formula & symmetry & method & result \\
\hline
In3PdCa3As2 & No. 189 & ML-r2SCAN meta-GGA & plasma frequency 3.09 eV \\
SnLa3I3 & No. 214 & ML-r²SCAN+rVV10 & plasma frequency 1.69 eV \\
CuSb8IrRuRh & Pm & ML-r2SCAN meta-GGA & plasma frequency 2.66 eV \\
Ni3MgCaB & No. 191 & ML-r2SCAN meta-GGA & plasma frequency 3.86 eV \\
Zr3InC4 & Pm-3m & ML-r2SCAN meta-GGA & plasma frequency 4.54 eV \\
CoLi3Mg2 & No. 194 & ML-r2SCAN meta-GGA & plasma frequency 3.27 eV \\
Nb2SrB6 & No. 71 & ML-r2SCAN meta-GGA & plasma energy in r2SCAN 4.13 eV \\
NiSi2In & R3c & ML-r2SCAN meta-GGA & plasma frequency 5.58 eV \\
Hf4Ga2SbAl & No. 187 & ML-r2SCAN meta-GGA & plasma frequency 3.12 eV \\
TaSeS2 & No. 62 & ML-r2SCAN meta-GGA & plasma frequency 2.86 eV \\
SrCa2Zn2 & Cmmm & ML-r2SCAN meta-GGA & plasma frequency 4.35 eV \\
La2Th6BiSe10 & P-421c & ML-r²SCAN+rVV10 & plasma frequency 3.24 eV \\
NaYB18Mo12 & R-3m & ML-r2SCAN meta-GGA & plasma frequency 3.26 eV \\
Sc3Pd7Au2 & R-3 & ML-r²SCAN+rVV10 & plasma frequency 3.53 eV \\
Ag3Ni3Zn2MnLa6 & No. 12 & ML-r2SCAN meta-GGA & plasma frequency 2.18 eV \\
Sn4LaSe8 & No. 166 & ML-r²SCAN+rVV10 & plasma frequency 2.19 eV \\
Sc2MgPd4Zn & R-3m & ML-r2SCAN meta-GGA & plasma frequency 5.75 eV \\
PtMg4Sc & No. 189 & ML-r2SCAN meta-GGA & plasma frequency 4.07 eV \\
RhAuCoAl & No. 47 & ML-r2SCAN meta-GGA & plasma frequency 4.47 eV \\
Ti2Nb9In2Si2B8 & Amm2 & ML-r2SCAN meta-GGA & plasma frequency 2.70 eV \\
ScNbCN & R3m & ML-r2SCAN meta-GGA & plasma frequency 5.44 eV \\
Rh2IrAg2Ni & No. 164 & ML-r²SCAN, from the Fermi surface & mean plasma frequency 5.31 eV \\
Rh5Ta2Sb & No. 55 & ML-r2SCAN meta-GGA & plasma frequency 2.23 eV \\
Ba2AgHfS6 & Fm-3m & ML-r²SCAN+rVV10 & plasma frequency 2.92 eV \\